Surrogate-model predictions for real and hypothetical materials:

| formula | space group | system | theory | result |
|---|---|---|---|---|
| KCr(TeO3)2 | R3 | tellurium vacancy (V_Te) diffusion, ion charge: 2, path: the easiest | ML-r2SCAN on a learned potential's paths | migration barrier E_m 1.53 eV |
| intermetallic Mg4Rh11Be | I212121 | - | ML-r²SCAN | bulk modulus B_0 183 GPa |
| Zr24Nb3In3Co6Rh5 | C222 | - | ML-r²SCAN | Drude plasma energy ħΩ_p 1.93 eV |
| NiSn3Te2S2 | P-1 | - | ML-r2SCAN+rVV10 | m_h* 0.40 m_e |
| Al2Ge7Se (101) | I-4m2 | - | ML-r²SCAN | ionization potential (IP) 4.83 eV |
| LiLa2Te4 | P21/m | - | ML-r2SCAN+rVV10 | formation energy -1.59 eV/atom |
| In6Ge3Te2S | P-4m2 | - | ML-r2SCAN+rVV10 | rigidity modulus 21.2 GPa |
| Gd2NBr2 (01-14) | P-3m1 | - | ML-r2SCAN+U | work function 3.06 eV |